| formula | space group | theory | distance to the next valence band [eV] |
|---|---|---|---|
| C7H8CuCsN2O | P-1 | ML-r2SCAN+rVV10 | 0.062 |
| Li3Ba2TaN4 | C2/c | ML-r2SCAN | 0.004 |
| BaGe2S5 | Fd-3m | ML-r2SCAN+rVV10 | 0.001 |
| Be2AlTaSe6 | P4mm | ML-r2SCAN | 0.018 |